Estimated by a model fitted to DFT

Q: What does surrogate HSE06 hybrid DFT give for a defect pair of a missing O atom and interstitial vanadium in monoclinic HfO2?
A: The binding energy Eb for (V_O-vanadium_i)³⁺ formed from V_O²⁺ + vanadium_i⁺ (isolated defects minus complex) is 0.3 eV.

Q: What does ML-predicted HSE06 hybrid DFT give for the Mg–Sb complex (MgSi–SbSi) in low quartz (SiO2)?
A: The binding energy Eb for neutral pair from neutral constituents (isolated defects minus complex) is 4.27 eV.

Task: estimate the ML-HSE06 hybrid DFT result for the Ca–Mg complex (CaGa–MgGa) in monoclinic Ga2O3 (remark: shallow levels aren't counted).
Answer: acceptor level (0/-) above Ev 1.1 eV

Task: estimate the ML-HSE06 hybrid DFT result for the C–Y complex (CGa–YGa) in wurtzite GaN (P63mc) (remark: shallow levels aren't counted).
Answer: double donor level (2+/+) above Ev 0.35 eV